Machine-learning estimates, not calculations

{"compound": "VP (10-10) (P63/mmc)/LuIr2 (110) (Fd-3m) junction", "method": "ML-predicted r²SCAN+rVV10", "interfacial work of separation [J/m²]": 3.4}